Estimated by a model fitted to DFT

Compound, Space group, Case, Functional, Result
quartz-type GeO2, -, O interstitial paired with W occupying one Ge site at nearest-neighbour distance, ML-predicted HSE06, binding energy evaluated at mid-gap 2.06 eV
β-Si3N4, -, Ga_Si-Sn_Si complex, ML-HSE06, reaction energy gain for Ga_Si(0) + Sn_Si(0) → Ga_Si–Sn_Si(0) 0.01 eV
"crystalline InGaZnO4, with Ga and Zn ordered in rows", -, single In vacancy directly beside the Mn_In substitutional defect, ML-predicted HSE06, complex binding energy for total charge 0 0.48 eV
wurtzite GaN, P63mc, "nearest-neighbor pair of an extra, interstitial Cu atom and Ge in place of one Ga atom", surrogate HSE06, binding energy with the Fermi level at the conduction band's bottom 0.78 eV
bulk 2H-WS2, -, 1NN complex of Mo occupying one W site with Be on the W sublattice, surrogate HSE06, binding energy (positive if they attract) (between neutral defects) 0.03 eV
alpha-Ge, -, extra F atom between lattice sites with a single Co interstitial as its nearest neighbour, ML-HSE06, binding energy of the 0 complex 0.52 eV
4H-SiC, -, Pd_C-Sc_C pair, surrogate HSE06, fixed-charge binding energy (q = -2) 0.31 eV
C, Fd-3m, one Ga atom in place of a host C atom paired with substitutional S on the C site at nearest-neighbour distance, ML-HSE06, pair binding energy (Ga_C(-1) + S_C(+2) → Ga_C–S_C(+1)) 2.71 eV
β-Ga2O3, -, extra Li atom between lattice sites and the C_i defect on neighbouring sites, surrogate HSE06, binding energy (attraction positive) for C_i(+1) + Li_i(+1) → C_i–Li_i(+2) -0.24 eV
α-Al2O3, -, complex of Sn at a site normally held by Al and F at an interstitial site at nearest-neighbour separation, estimated HSE06, binding energy (positive if they attract) (between neutral defects) 4.87 eV
ZrSiO4, I41/amd, Be on Zr's site next to Sc on Zr's site, estimated HSE06, binding energy associated with Be_Zr(+1) + Sc_Zr(-1) → Be_Zr–Sc_Zr(0) 0.77 eV
alpha-quartz SiO2, -, empty O lattice site next to a single Fe interstitial, surrogate HSE06, binding energy of the complex formed via v_O(0) + Fe_i(-1) → v_O–Fe_i(-1) 1.2 eV